Estimates, from a fitted model

Each compound, then its ML-estimated longitudinal speed of sound [km/sec]
CaCo1.032Fe0.258Pd0.58As2: 4.52
Ni4Sb9.77Sn2.23: 4.19
ZrCuO3: 6.0
FeI3: 2.28
TmSrCrNO7: 5.1
CaB2Ti3: 7.1
TlCl3 (thallium trichloride): 2.23
TbMgSb: 4.23
BiInSr2S5: 4.01
ZnCs2C4N4: 3.09
O0.29B0.71: 12.0
TmS3: 4.29
Sr3Al3P5: 5.6
Rb0.98Na0.02I: 2.25
Mg2Si0.3705Sn0.6Ge0.0195Bi0.01: 5.6
GaGeTe3: 2.89
LuTiCo2P3O13: 6.6
Fm-3m RbI0.9F0.1: 2.32
Ni2TiBeSb2: 5.3
Mg0.9Ni0.1O: 9.2
Fd-3m N0.97In0.03: 2.71
NiCuTi: 5.7
GeTe3C: 2.47
Si0.01Zn0.99: 4.25